Neural-network predictions for real and hypothetical materials (not first-principles results).

According to ML-r2SCAN, Nd₄Y₆Ge₁₅Pd₅ (P2₁/c, No. 14) has a cell volume per atom of 20.9 Å^3/atom. According to ML-r2SCAN+rVV10, La₃SbSe₂ (C2/c, No. 15) has a D_calc of 6.35 g/cm³. At the ML-r2SCAN level, Au₅LaSi₂ (Immm, No. 71) shows a D_calc of 12.6 g/cm³. At the ML-r2SCAN+U and HSE06 level, Bi2W3O12 (C2/m) shows a vibrational frequency with the highest IR intensity of 633 1/cm.